Surrogate-model predictions

With ML-estimated HSE06, we obtain for lanthanum at a zirconium site paired with oxygen replacing a zirconium atom in monoclinic ZrO2 an energy released by the reaction La_Zr(-1) + O_Zr(-4) → La_Zr–O_Zr(-5) of 0.2 eV.